Values estimated by a neural network for possibly hypothetical materials.

At the ML-DFT-r2SCAN level, InTlK6N4 [P-1] shows a cohesive energy of 2.52 eV/atom.
At the ML-DFT-r2SCAN level, Os5Ge4 [R-3m] shows a cohesive energy of 5.92 eV/atom.
At the ML-r2SCAN+rVV10 level, Ba4AgN [C2/m] shows a cohesive energy of 3.13 eV/atom.
At the ML-DFT-r2SCAN level, ScMgCu10 [Pmmm] shows a cohesive energy of 3.79 eV/atom.
According to ML-r2SCAN+rVV10, Zn4As2Te [Fd-3m] has a cohesive energy of 2.35 eV/atom.
According to ML-r2SCAN+rVV10, Y5Ge6 [Cmcm] has a cohesive energy of 5.10 eV/atom.
At the ML-r2SCAN+rVV10 level, H20C28Se3N12O4F [P-1] shows a cohesive energy of 5.00 eV/atom.
According to ML-DFT-r2SCAN, ScAuZr6 [Pm-3] has a cohesive energy of 5.40 eV/atom.